Estimated by a model fitted to DFT

Formula & Theory & Remark & Interfacial work of separation [J/m²] \\
\hline
Fm-3m ScSe(100) on Cmcm DyCl3(001) & ML-r2SCAN+rVV10 & this method failed a lab check: work of separation & 0.8 \\
I4/mcm W5Si3(110) on Pnma Co2Si(001) & ML-r2SCAN+rVV10 & - & 4.5 \\
P6322 Ni3N(0001) on Fd-3m LaRu2(111) & ML-r2SCAN+rVV10 & - & 3.4 \\
CrB-type TaB(111) on top of cubic ZrRu(110) & ML-r2SCAN+rVV10 & - & 4.9 \\
P4/nmm SrHBr(001) on I4/mmm Sr3Ti2O7(001) & ML-r2SCAN+rVV10 & - & 0.3 \\
L10 MnPt(001) on top of cubic NbC(100) & ML-r2SCAN+rVV10 & - & 3 \\
Pm-3m Cu3Au(111) on Cmce Ga(001) & ML-r2SCAN+rVV10 & - & 2.1 \\
tetragonal TiAlN2(110) [rock salt (100)] on top of cubic La(100) & ML-r2SCAN+rVV10 & - & 1.6 \\
Fm-3m VN(100) on Pm-3m YMg(100) & ML-r2SCAN+rVV10 & - & 2.2 \\
Pm-3m YbIn(111) on P-3m1 HfTe2(0001) & ML-r2SCAN+rVV10 & - & 1 \\
R-3 ZnGeO3(0001) on P3121 AlPO4(0001) & ML-r2SCAN+rVV10 & - & 1.9 \\
I41/a CaWO4(001) on Cmcm MgTi2O5(110) & ML-r2SCAN+rVV10 & - & 0.9 \\
corundum-structured Ga2O3(11−20)/Pt(111) interface & ML-r2SCAN+rVV10 & this method failed a lab check: a work of adhesion's change between two substrates & 1.6 \\
cubic SrS(100) on top of orthorhombic CaBr2(100) & ML-r2SCAN+rVV10 & - & 0.5 \\
cubic CuCl(110) on top of α-Li3N(10-10) & ML-r2SCAN+rVV10 & - & 0.5 \\
hexagonal MnSb(10-11) on top of fcc Pd(100) & ML-r2SCAN+rVV10 & - & 3.3 \\
tetragonal SnO2(100) on top of monoclinic Sc2Si2O7(010) & ML-r2SCAN+rVV10 & - & 0.9 \\
P4/nmm Ta2Se(001) on Cc Cu2SiSe3(010) & ML-r2SCAN+rVV10 & this method failed a lab check: work of separation & 0.3 \\
tetragonal Fe2B(101) on top of orthorhombic Cu3Ge(001) & ML-r2SCAN+rVV10 & - & 3 \\
hexagonal La(0001) on top of hexagonal Hf(10-11) & ML-r2SCAN+rVV10 & - & 2.5 \\
cubic LuRh2(100) on top of rhombohedral LaAlO3(01-12) & ML-r2SCAN+rVV10 & this method failed a lab check: work of separation & 2.9 \\
rhombohedral GeSb2Te4(0001) on top of trigonal MgI2(0001) & ML-r2SCAN+rVV10 & - & 0.2 \\
hexagonal VP(10-10) on top of orthorhombic Li2PdO2(001) & ML-r2SCAN+rVV10 & this method failed a lab check: work of separation & 0.4 \\
cubic ZnS(100) on top of rhombohedral CdCN2(01-12) & ML-r2SCAN+rVV10 & - & 0.7 \\